Machine-learning estimates, not calculations

Pm-3m SrMg(100) on Pnma SrNbO3(010) | surrogate r2SCAN+rVV10 | interface separation energy: 2.1 J/m2
fcc Ni(111) on orthorhombic RuAs₂(101) | surrogate r2SCAN+rVV10 (remark: this method failed a lab check: work of separation) | interface separation energy: 3.1 J/m2
Pm-3m MgAu(111) on R-3c LaCuO3(01-12) | surrogate r2SCAN+rVV10 | interface separation energy: 4.6 J/m2
rhombohedral Bi₂Te₂S(0001) on hexagonal Si₃N₄(0001) | surrogate r2SCAN+rVV10 | interface separation energy: 0.9 J/m2
R-3m Ca2AsI(0001) on P21/c La2SiO5(100) | surrogate r2SCAN+rVV10 | interface separation energy: 0.3 J/m2
P21/m TaSe3(001) on Pmmn CuTe(001) | surrogate r2SCAN+rVV10 | interface separation energy: 0.3 J/m2
TaN(11-20) [P-6m2] on β′-NbRu(101) | surrogate r2SCAN+rVV10 | interface separation energy: 4.2 J/m2
tetragonal TaMoN(001) on tetragonal Ti₄O₅(001) | surrogate r2SCAN+rVV10 | interface separation energy: 1.5 J/m2
Li(110) in contact with TiAl-terminated Ti₃AlC(111) | surrogate r2SCAN+rVV10 (remark: this method has passed no lab check, and failed one on pairs that react) | work of interfacial separation per unit area: 1.8 J/m2
CsCl-type NdZn(100) on tetragonal MoO₂(100) | surrogate r2SCAN+rVV10 | interface separation energy: 2.9 J/m2
Fm-3m NiSi2(111) on P3m1 CuScS2(11-20) | surrogate r2SCAN+rVV10 (remark: this method failed a lab check: work of separation) | interface separation energy: 1.1 J/m2
body-centered tetragonal In(110) on monoclinic As₂Te₃(001) | surrogate r2SCAN+rVV10 (remark: this method failed a lab check: work of separation) | interface separation energy: 0.5 J/m2